Estimates, from a fitted model

For each compound: ML-estimated atomic volume [Å³ per atom]; ML-estimated thermal conductivity κ [W/mK]; ML-estimated Debye θ [kelvin]; ML-estimated highest phonon frequency [cm-1]; ML-estimated thermal expansion coefficient α [10⁻⁶ K⁻¹]
BiLi3N6O18: 11.94, 1.2, 281, 1597, 27.9
InMgSr2O6: 13.04, 2.7, 426, 727, 11.8
Sr2Sc0.097Fe0.873Te0.89O6: 12.49, 3.5, 458, 765, 9.2
Pb3Mn6S11F2 (P21): 20.2, 1.2, 235, 388, 14.0
CoBaSiO4 (Pnma): 14.21, 2.3, 407, 995, 10.8
FeMnNa2C6Se6O2: 23.5, 1.7, 190, 1504, 15.8
BaH2P2O7 (P21/c): 12.62, 1.4, 340, 2100, 20.8
P2Cu3ZnCl2O8: 13.05, 2.3, 370, 1178, 9.5